# Values estimated by a neural network for known or invented materials

Cs3La2CeS6 (C2/m, no. 12) / ML-r²SCAN+rVV10 / hole mass 48 m_e